Estimated by a model fitted to DFT

| crystal | method | remark | work of separation W_sep [J/m²] |
|---|---|---|---|
| Pm-3m KMgH3(110) on Fd-3m Ge(110) | estimated r²SCAN+rVV10 | - | 1.35 |
| antifluorite Ir2P(111) with a hexagonal TaSi2(10-11) overlayer | estimated r²SCAN+rVV10 | - | 3.75 |
| orthorhombic CaAg(001) with a cubic ScPt(110) overlayer | estimated r²SCAN+rVV10 | - | 1.73 |
| P-3m1 CaMg2N2(0001) on Pnma SrCO3(001) | estimated r²SCAN+rVV10 | - | 0.76 |
| Pm-3m CoAl(100) on Fddd Ag2SO4(111) | estimated r²SCAN+rVV10 | this method failed a lab check: work of separation | 2 |
| tetragonal CrO2(100) with a cubic BaNbO3(100) overlayer | estimated r²SCAN+rVV10 | - | 2.28 |
| α-CdP2(100) with a rhombohedral Bi(01-12) overlayer | estimated r²SCAN+rVV10 | this method failed a lab check: work of separation | 0.6 |
| cubic BaSnO3(100) with an orthorhombic CoB(110) overlayer | estimated r²SCAN+rVV10 | this method failed a lab check: work of separation | 2.63 |
| hexagonal perovskite Ba5Ta4O15(0001) with a hexagonal ZrNi3(10-10) overlayer | estimated r²SCAN+rVV10 | this method failed a lab check: work of separation | 1.47 |
| Pnma NiGe(001) on P6/mmm MgB2(10-10) | estimated r²SCAN+rVV10 | - | 2.75 |
| rhombohedral SrZrN2(10-14) with a bcc W(100) overlayer | estimated r²SCAN+rVV10 | this method failed a lab check: work of separation | 2.33 |
| rhombohedral B6As(10-11) with a hexagonal Dy(10-10) overlayer | estimated r²SCAN+rVV10 | this method failed a lab check: work of separation | 3.95 |